{"compound": "Ta4MoC4", "space_group": "I4/m", "system": "(001) surface", "method": "an ML model of the study of adsorption in HSE06 (starting from r²SCAN's structures)", "E_ads of CO (HSE06) [eV]": -2.00}
{"compound": "Ac2FeSi2(20-1) surface", "space_group": "C2/m, no. 12", "method": "ML-DFT-r2SCAN", "H adsorption energy (r2SCAN) [eV]": -0.47}
{"compound": "Sc2Co3Ga4(101) surface", "space_group": "Fmmm, no. 69", "method": "an ML model of the study of adsorption in HSE06+D4 (starting from r²SCAN's structures)", "adsorption energy E_ads of OH calculated using HSE06 with the D4 dispersion correction [eV]": -1.50}
{"compound": "SnC", "space_group": "P63mc", "system": "(11-20) surface", "method": "an ML model of the study of adsorption in HSE06+D4 (starting from r²SCAN's structures)", "adsorption energy of hydrogen from HSE06 with the D4 dispersion correction [eV]": -1.27}
{"compound": "PdAl(011) surface", "space_group": "Pnma, no. 62", "method": "ML-BEEF-vdW, on RPBE's structures", "energy of adsorption E_ad of hydrogen at the BEEF-vdW level [eV]": -0.19}
{"compound": "Li7W12S16", "space_group": "P42/mmc", "system": "(210) surface", "method": "ML-RPBE", "energy of oxygen adsorption with the revised Perdew–Burke–Ernzerhof (RPBE) functional [eV]": 0.15}
{"compound": "Rb5IO6(11-2) surface", "space_group": "C2/m, no. 12", "method": "an ML model of the study of adsorption in HSE06+D4 (starting from r²SCAN's structures)", "adsorption energy E_ads of CO calculated using HSE06 with the D4 dispersion correction [eV]": -1.24}
{"compound": "Sc6TiAlSi13Pt3", "space_group": "P2", "system": "(10-1) surface", "method": "ML-RPBE", "adsorption energy of CH3 calculated with the RPBE functional [eV]": 0.21}
{"compound": "Pb2InGaTe5(100) surface", "space_group": "P2_1/c, no. 14", "method": "an ML model of the study of adsorption in HSE06+D4 (starting from r²SCAN's structures)", "adsorption energy E_ads of OH calculated using HSE06 with the D4 dispersion correction [eV]": 1.01}
{"compound": "Zr4Rh2N(310) surface", "space_group": "Fd-3m, no. 227", "method": "an ML model of the study of adsorption in HSE06+D4 (starting from r²SCAN+rVV10's structures)", "adsorption energy of sulfur from HSE06 with the D4 dispersion correction [eV]": -3.74}
{"compound": "La3Cu2In(201) surface", "space_group": "P4/mmm, no. 123", "method": "ML-RPBE", "adsorption energy of OH calculated with the RPBE functional [eV]": -1.80}
{"compound": "ZrPtHf", "space_group": "F-43m", "system": "(110) surface", "method": "an ML model of the study of adsorption in HSE06+D4 (starting from r²SCAN's structures)", "adsorption energy of hydrogen from HSE06 with the D4 dispersion correction [eV]": -1.24}
{"compound": "Hf9NbSe4O6", "space_group": "Cmc21", "system": "(010) surface", "method": "ML-RPBE", "adsorption energy of CO calculated with the RPBE functional [eV]": -1.64}
{"compound": "Hf2PbN(0001) surface", "space_group": "P6_3/mmc, no. 194", "method": "ML-DFT-r2SCAN", "r2SCAN E_ad(CO) [eV]": -2.96}
{"compound": "V7Zn(001) surface", "space_group": "I4/mmm, no. 139", "method": "ML-BEEF-vdW, on RPBE's structures", "OH adsorption energy (BEEF-vdW) [eV]": -1.68}
{"compound": "Cu6NiAg3Pd2(100) surface", "space_group": "I-43m, no. 217", "method": "an ML model of the study of adsorption in HSE06 (starting from r²SCAN's structures)", "energy of hydrogen adsorption with the Heyd–Scuseria–Ernzerhof (HSE06) functional [eV]": -0.43}
{"compound": "Li3Ta3TeO12(02-3) surface", "space_group": "P1, no. 1", "method": "ML-RPBE", "energy of chlorine adsorption with the revised Perdew–Burke–Ernzerhof (RPBE) functional [eV]": -0.02}
{"compound": "Ca2Rh2Si", "space_group": "Immm", "system": "(100) surface", "method": "ML-RPBE", "energy of carbon adsorption with the revised Perdew–Burke–Ernzerhof (RPBE) functional [eV]": 2.57}
{"compound": "Ag3Sn4GePdRu(001) surface", "space_group": "P4/nmm, no. 129", "method": "ML-RPBE", "adsorption energy of CO calculated with the RPBE functional [eV]": -0.11}
{"compound": "CeCu4Si3", "space_group": "P4/mmm", "system": "(102) surface", "method": "ML-DFT-r2SCAN", "r2SCAN E_ad(CO) [eV]": -1.08}
{"compound": "Ca5In2Al3Sn", "space_group": "P-6m2", "system": "(0001) surface", "method": "ML-RPBE", "energy of hydrogen adsorption with the revised Perdew–Burke–Ernzerhof (RPBE) functional [eV]": -0.13}
{"compound": "BaRuAl3(100) surface", "space_group": "Pm-3m, no. 221", "method": "ML-RPBE", "energy of hydrogen adsorption with the revised Perdew–Burke–Ernzerhof (RPBE) functional [eV]": -0.47}
{"compound": "tricalcium tellurate(11-20) surface", "space_group": "P-31c, no. 163", "method": "an ML model of the study of adsorption in HSE06 (starting from r²SCAN's structures)", "energy of sulfur adsorption with the Heyd–Scuseria–Ernzerhof (HSE06) functional [eV]": 0.09}
{"compound": "BaC18H", "space_group": "P-6", "system": "(12-31) surface", "method": "ML-RPBE", "energy of oxygen adsorption with the revised Perdew–Burke–Ernzerhof (RPBE) functional [eV]": -0.57}